Compound & Method & Remark & Young's modulus [GPa] \\
\hline
amorphous C50H37Si13 at 2.080 g/cm³ & ML-r2SCAN+rVV10 & a learned potential made the glass & 133 \\